Machine-learning estimates, not calculations

Y2O3 (Ia-3), I(i) carrying total charge -1, bixbyite by ML-estimated r2SCAN → diffusion barrier 1.48 eV
monoclinic HfO2 (P21/c), Fe on the Hf site next to a Be interstitial by ML-predicted HSE06 (remark: shallow levels aren't counted) → +1/0 level, VBM-referenced 2.41 eV